crystal, symmetry, theory, absorptive part of the interband relative permittivity at 2 eV
Sc6P2AsSe3, P31, ML-r2SCAN meta-GGA, 4.76
SrZnIn2, "I4/mmm, #139", ML-r²SCAN+rVV10, 19.1
LaBi4, "C2/m, #12", ML-r²SCAN+rVV10, 26.7
Nb2In8PdRh2, "P-3m1, #164", ML-r2SCAN meta-GGA, 19.4
WCoNi4, "I4mm, #107", ML-r2SCAN meta-GGA, 33.2
Sc6MnRu5, P2/m, ML-r2SCAN meta-GGA, 14.1
Zn2MgPd, "P4/mmm, #123", ML-r2SCAN meta-GGA, 13.1
HoPtAl, "P-62m, #189", ML-r2SCAN meta-GGA, 14.1